Properties predicted by machine learning for real and hypothetical materials (not simulated directly).

With ML-HSE06 with spin–orbit coupling, we obtain for Al0.1875Ga0.8125N/In0.3125Al0.1875Ga0.5N on GaN(0001) (remark: this method failed a lab check) a hole barrier from Al0.1875Ga0.8125N into In0.3125Al0.1875Ga0.5N of -0.35 eV. With ML-HSE06 with spin–orbit coupling, we obtain for the In0.25Ga0.75As0.3125Sb0.6875/InAs1−xSbx (x = 0.1875) heterojunction grown on In0.6875Al0.3125P(001) (remark: this method failed a lab check) a hole barrier from In0.25Ga0.75As0.3125Sb0.6875 into InAs0.8125Sb0.1875 of 0.30 eV. Calculations on the HgxCd1−xS (x = 0.5625)/InP heterojunction grown on InP(001) with ML-HSE06 with spin–orbit coupling (remark: this method failed a lab check) yield a hole barrier from Hg0.5625Cd0.4375S into InP of -0.37 eV. Calculations on the In0.125Al0.25Ga0.625P/In0.1875Al0.8125As0.25P0.625Sb0.125 heterojunction grown on Al0.4375Ga0.5625As0.625Sb0.375(110) with ML-HSE06 with spin–orbit coupling (remark: this method failed a lab check) yield a hole barrier from In0.125Al0.25Ga0.625P into In0.1875Al0.8125As0.25P0.625Sb0.125 of 0.00 eV. Calculations on InAs/In0.8125Ga0.1875As0.625P0.375 on GaAs(001) with ML-HSE06 with spin–orbit coupling (remark: this method failed a lab check) yield a hole barrier from InAs into In0.8125Ga0.1875As0.625P0.375 of 0.27 eV. With ML-HSE06 with spin–orbit coupling, we obtain for the InxGa1−xAs (x = 0.3125)/In0.5Al0.5As0.1875P0.8125 heterojunction grown on GaAs(001) (remark: this method failed a lab check) a hole barrier from In0.3125Ga0.6875As into In0.5Al0.5As0.1875P0.8125 of 0.74 eV. With ML-HSE06 with spin–orbit coupling, we obtain for GaAs/Al0.25Ga0.75As0.5Sb0.5 on GaAs(001) (remark: this method failed a lab check) a hole barrier from GaAs into Al0.25Ga0.75As0.5Sb0.5 of -0.54 eV. With ML-HSE06 with spin–orbit coupling, we obtain for the In0.25Ga0.75As0.25P0.75/GaAs1−xSbx (x = 0.375) heterojunction grown on GaAs(001) (remark: this method failed a lab check) a hole barrier from In0.25Ga0.75As0.25P0.75 into GaAs0.625Sb0.375 of -0.83 eV.